Estimates for ideal, clean interfaces

formula  functional  remark  result
AgMg(110) deposited on TaN(110) (rock salt structure)  ML-r²SCAN+rVV10  this method has passed no lab check, and failed one on pairs that react  work of interfacial separation per unit area 2.8 J/m2
Ta4AlC3(0001)/V(110) interface  ML-r²SCAN+rVV10  -  interface separation energy 5.5 J/m2
YSe(100)/Ta2Si(101) interface  ML-r²SCAN+rVV10  -  interface separation energy 2 J/m2
Pm-3m Mg3NF3(100) on I4/mmm XeF2(101)  ML-r²SCAN+rVV10  -  interface separation energy 0.7 J/m2
YRh2(110)/Au(111) interface  ML-r²SCAN+rVV10  -  interface separation energy 3.3 J/m2
Hf(0001) deposited on Li2CO3(001) (zabuyelite structure)  ML-r²SCAN+rVV10  this method failed a lab check: a work of adhesion's change between two substrates  work of interfacial separation per unit area 0.5 J/m2
Sc(0001) on RuB2(110) (ruthenium diboride structure)  ML-r²SCAN+rVV10  this method has passed no lab check, and failed one on pairs that react  work of interfacial separation per unit area 4.8 J/m2
Ag(111)/NiMnSb(110) interface  ML-r²SCAN+rVV10  -  interface separation energy 1.9 J/m2
Ge2ON2(110)/TiS3(001) interface  ML-r²SCAN+rVV10  -  interface separation energy 0.4 J/m2
TiAl(001)/Te2SO7(010) interface  ML-r²SCAN+rVV10  this method failed a lab check: work of separation  interface separation energy 1.3 J/m2
In(110)/Y2BiO2(101) interface  ML-r²SCAN+rVV10  -  interface separation energy 0.9 J/m2
RbTmO2(10-14)/Y6WO12(11-20) interface  ML-r²SCAN+rVV10  -  interface separation energy 1.1 J/m2